- cubic TmIn3 (100)/cubic RbH (100) interface, lattice match 2: ML-r2SCAN+rVV10 (remark: this method failed a lab check) work of separation 0.62 J/m²
- orthorhombic Na3AuBrCl3O16 (Pnma, no. 62): ML-r²SCAN static dielectric constant 5.25
- tetragonal HfGeO4 (hafnium germanate) (I4_1/a, no. 88): ML-r2SCAN, quasi-harmonic to first order mean linear thermal expansion at 300 K by r2SCAN 4.7 10⁻⁶/K
- orthorhombic Eu2BiVO6 (Cmc2_1, no. 36): ML-r2SCAN, with HSE06's ε∞ static dielectric constant 15.8
- tetragonal ZnCdSn2As4 (I-4, no. 82): ML-r²SCAN electronic permittivity by r2SCAN 14.7
- orthorhombic Zn2Ge3Se8 (Pca2_1, no. 29): ML-r2SCAN+rVV10 estimated band gap 1.20 eV
- monoclinic BaSrIn2Ga2Te8 (Cm, no. 8), strontium antisite on the gallium site, at the chemical potential limit most favorable to the defect: ML-r2SCAN with HSE06 band edges (remark: further charges may be stable) formation energy with Fermi level in mid gap 1.77 eV
- amorphous Al70Ta21Te9 oxide: an ML model of a learned potential density 4.48 g/cm³
- orthorhombic Sr4GaP (Cmmm, no. 65): ML-r²SCAN plasma frequency 1.84 eV
- In2SiS (I-42d): ML-r²SCAN electronic permittivity 10.3
- Ti8Nb7VSi16Ru16 (P21/c): ML-HSE06 estimated band gap 0.00 eV
- monoclinic Ag2CdSiTeSe3 (Cm, no. 8), strontium replacing silver, at the chemical potential limit most favorable to the defect: ML-r2SCAN+rVV10 with HSE06 band edges (remark: further charges may be stable) formation energy with Fermi level in mid gap 1.43 eV
- trigonal Te (10-10)/hexagonal CdSe (11-20) interface: ML-r2SCAN+rVV10 (remark: this method failed a lab check) work of separation 0.28 J/m²
- Sr2Nb2O5 (Cmcm), (011) surface: ML-PBEsol work function 2.83 eV
- monoclinic LaCo8CuP6 (P2_1/m, no. 11): ML-r²SCAN bulk modulus 189 GPa
- two-layer TiNBr slab: ML-r2SCAN+rVV10 (remark: this method failed a lab check) work of separation 0.245 J/m²
- cubic KZnF3 (110)/cubic MgSe (100) heterostructure: ML-r2SCAN+rVV10 with HSE06 band edges valence offset (film less substrate) -3.88 eV
- hexagonal MnAs (10-10) deposited on tetragonal Bi2O2Se (103): ML-r2SCAN+rVV10 with HSE06 band edges (remark: this method failed a lab check) electron barrier -0.44 eV
- amorphous germanium-arsenic-selenium (16 at.% Ge, 28 at.% As and 56 at.% Se): ML-HSE06 (remark: a learned potential made the glass) estimated gap without tail states 2.19 eV
- YBaP2 (P-62m), Si on P's site: ML-r2SCAN+rVV10 with HSE06 band edges (remark: further charges may be stable) transition level above valence band (0/-1) 0.56 eV
- Tl2In5Ag3As5O25 (P4/mmm): ML-r2SCAN+rVV10 bulk modulus 148 GPa
- monoclinic CaCO3 (calcium carbonate) (P2_1/m, no. 11), evaluated at temperature T = 300 K: ML-r²SCAN isotopically pure lattice thermal conductivity 2.93 W/(m K)
- Sb (0001)/BeAl2O4 (100): ML-r2SCAN+rVV10 with HSE06 band edges electron barrier 5.38 eV
- amorphous In25.6W9O65.4: ML-r²SCAN (remark: a learned potential made the glass) static dielectric constant 16.3